Calculated results with some random noise added

Crystal & Symmetry & Case & Functional & Remark & Result \\
\hline
AlN & - & Si dopant on an Al site adjacent to an Y dopant on an Al site & approximate hybrid DFT (HSE06) & - & transition level ε(0/1+) measured down from the CBM 0.57 eV \\
Si & - & substitutional Au adjacent to substitutional Sb & approximate hybrid DFT (HSE06) & - & transition level ε(1−/0) measured down from the CBM 0.56 eV \\
3C-SiC & F-43m & Al on Si's site next to a vacancy of Si & approximate hybrid DFT (HSE06) & Al_Si–v_Si(0) can rearrange into a lower defect; Al_Si–v_Si(-1) can rearrange into a lower defect; Al_Si–v_Si can rearrange into a lower defect & transition level ε(1−/0) measured down from the CBM 1.54 eV \\
MgO & - & Al dopant on a Mg site adjacent to an O vacancy defect & approximate hybrid DFT (HSE06) & - & transition level ε(1+/2+) measured down from the CBM 3.13 eV \\
α-quartz SiO$_{2}$ & P3$_{2}$21, no. 154 & Zr dopant on a Si site adjacent to a Zr dopant on a Si site & approximate hybrid DFT (HSE06) & - & transition level ε(1−/0) measured down from the CBM 0.69 eV \\